Task: estimate the ML-r2SCAN result for TiHf3CaN6 in Cmcm.
Answer: electron effective mass m* 0.57 m₀

Task: estimate the ML-r2SCAN+rVV10 result for C32H28Zn3Y6O10 in P-1.
Answer: electron effective mass m* 5.6 m₀

Q: What does ML-r2SCAN+rVV10 give for Na2KRbBr4 in P2/m?
A: The electron effective mass m* is 0.36 m₀.

Task: estimate the ML-r2SCAN+rVV10 result for CuNbO5C in C222_1.
Answer: electron effective mass m* 1.82 m₀

Q: What does ML-r2SCAN+U give for Fe2(SO3)3 in P63/m?
A: The electron effective mass m* is 16.2 m₀.

Q: What does ML-r2SCAN+rVV10 give for SnCa3P4 in Pnma?
A: The electron effective mass m* is 0.58 m₀.

Task: estimate the ML-r2SCAN result for Pa2CrZnO8 in Cm.
Answer: electron effective mass m* 9.5 m₀

Task: estimate the ML-r2SCAN+rVV10 result for Pb6Tl5Br15Cl6 in P2_1.
Answer: electron effective mass m* 1.36 m₀

Q: What does ML-r2SCAN+rVV10 give for BeSr3Cs3Br9Cl2 in P2_12_12_1?
A: The electron effective mass m* is 0.40 m₀.

Task: estimate the ML-r2SCAN+rVV10 result for PrClF2 in P-3m1.
Answer: electron effective mass m* 2.00 m₀

Q: What does ML-r2SCAN give for PuCe3O8 in R-3m?
A: The electron effective mass m* is 11.7 m₀.

Q: What does ML-r2SCAN+rVV10 give for MnSbO2At in P2_1/m?
A: The electron effective mass m* is 1.01 m₀.